Machine-learning estimates, not calculations

crystal; theory; remark; W_sep [J m⁻²]
TbMg (111) on Si (100); surrogate r2SCAN+rVV10; this method failed a lab check: work of separation; 2.79
Ti₈C₅ (011̄2) on LaPd₃ (100); surrogate r2SCAN+rVV10; -; 3.97
C2/c Cu6Sn5(001) on Fm-3m Ir2P(100); surrogate r2SCAN+rVV10; -; 3.37
Fm-3m ScSe(100) on Pm-3m HfIr3(100); surrogate r2SCAN+rVV10; -; 3.42
P63/mcm Hf5Ge3(10-11) on Fd-3m ZnCr2O4(110); surrogate r2SCAN+rVV10; this method failed a lab check: work of separation; 3.11
Im-3m Mo(110) on R-3m NaYS2(0001); surrogate r2SCAN+rVV10; this method failed a lab check: work of separation; 0.41
Cmcm NbB(010) on Pm-3n V3Si(100); surrogate r2SCAN+rVV10; -; 5.37
HgPo (100) on YPt₂ (100); surrogate r2SCAN+rVV10; -; 2.17
Fm-3m ScSb(100) on I41md NbP(101); surrogate r2SCAN+rVV10; -; 1.66
Ru₅Si₃ (110) on TmAu (110); surrogate r2SCAN+rVV10; -; 3.47
V (110) on SrO (100); surrogate r2SCAN+rVV10; this method failed a lab check: work of separation; 1.2
Hf (101̄1) on MgAl₂O₄ (111); surrogate r2SCAN+rVV10; this method failed a lab check: work of separation; 2.9